crystal  space group  case  method  remark  transition level above valence band (+1/0) [eV]
AgC6F5  Cmcm  interstitial H  ML-HSE06  further charges may be stable  0.02
K<sub>2</sub>Ag<sub>2</sub>SiS<sub>4</sub>  Fddd  Cl dopant on a S site  ML-r²SCAN with HSE06 band edges  further charges may be stable  2.23
AgPbInSe<sub>3</sub>  Cm  Cl dopant on a Se site  ML-HSE06  further charges may be stable  1.14
K<sub>2</sub>Au<sub>2</sub>SnS<sub>4</sub>  P-1  Sc dopant on a S site  ML-r²SCAN+rVV10 with HSE06 band edges  further charges may be stable  1.41
Y<sub>2</sub>NiSiO<sub>6</sub>  I-42d  Ni vacancy  ML-r²SCAN with HSE06 band edges  further charges may be stable  0.82
ordered CdSe<sub>0.5</sub>S<sub>0.5</sub>  P3m1  interstitial H  ML-HSE06  further charges may be stable  1.71
Rb<sub>6</sub>AlSb<sub>3</sub>  P2<sub>1</sub>/m  Sb-on-Rb antisite  ML-HSE06  further charges may be stable  0.37
Ba<sub>4</sub>Si<sub>2</sub>O<sub>7</sub>F<sub>2</sub>  P2<sub>1</sub>/c  O vacancy  ML-HSE06  further charges may be stable  3.12